Approximate values from a learned model (not first-principles results).

Crystal; Symmetry; Theory; Result
CsAuP₂S₇; No. 15; ML-r²SCAN+rVV10; hole effective mass 3.01 m0
HfCu2AgTe3I; P1; ML-r²SCAN+rVV10; hole effective mass 0.69 m0
LiPaSeS₂; No. 11; ML-r2SCAN; hole effective mass 1.01 m0
TaGaGe₄N₈; No. 12; ML-r²SCAN, averaged at 300 K, over all directions; average hole effective mass 1.43 m0